Learned estimates of DFT results for real and hypothetical materials.

Calculations on rhombohedral RbNaDy₂O₄ (R3̄m) with ML-r²SCAN + spin-orbit coupling (remark: 4f levels left out) yield a r²SCAN bandgap including SOC of 4.4 eV.